Estimates, from a fitted model

Table. ML-estimated fusion temperature [K].
Sr<sub>2</sub>HgI<sub>6</sub>: 760
AsPd: 993
K<sub>2</sub>NiSi<sub>5</sub>O<sub>12</sub>: 1464
Cs2SeI6: 714
HBa4(InN2)3: 1274
Rb<sub>2</sub>SiCl<sub>6</sub>: 716
LaO: 2674
LiK<sub>2</sub>Sb: 958